These notes report only estimates from a machine-learned model of what the named methods would give, not calculations or measurements. Some random noise has been added.

Turning to a film of Pt(001) on InTaO4(010) (wolframite type) with 10.0 atoms of Zr per square nanometre at the interface (remark: this method failed a lab check: a work of adhesion's change between two substrates), the estimated r2SCAN+rVV10 relaxed separation energy per unit area amounts to 3.5 J m⁻².
With exchange and correlation described by estimated r2SCAN+rVV10, the work of separation after relaxation for the Os(0001)/Nb2O5(110) (B-type pentoxide type) interface with B impurities at 2.7e14 cm⁻² (remark: this method failed a lab check: a work of adhesion's change between two substrates) is 1.8 J m⁻².
The estimated r2SCAN+rVV10 number for the relaxed work of separation (cost per unit area of detaching the film, with the impurity on the more favourable face) of the interface between Cr(110) and LaScO3(100) (orthorhombic perovskite type) containing C at 12.0 atoms per nm² (remark: this method failed a lab check: a work of adhesion's change between two substrates) is 1.1 J m⁻².
Density functional theory with estimated r2SCAN+rVV10 puts the relaxed separation work (lower of the values for leaving the impurity on the film or on the substrate) for B-terminated TiB2(0001) (aluminium diboride type) covered first with 10.5 atoms of Mn per square nanometre and then with La(001) (remark: this method has passed no lab check, and failed one on pairs that react) at about 4.2 J m⁻².
The estimated r2SCAN+rVV10 result for the work of separation (relaxed, with the impurity staying on whichever surface gives the lower energy) of the Cu(001)/TiO2-terminated BaTiO3(001) (cubic perovskite type) boundary decorated with 7.6e14 atoms/cm² of F (remark: this method failed a lab check: a work of adhesion's change between two substrates) is about 1.2 J m⁻².
Modelling a film of TiAl(101) on HfO2(-111) (baddeleyite structure) with 6.9e14 Cl atoms per square centimetre at the interface (remark: not checked against measurements) with estimated DFT-r2SCAN, one finds that the interfacial work of separation is 0.1 J m⁻².
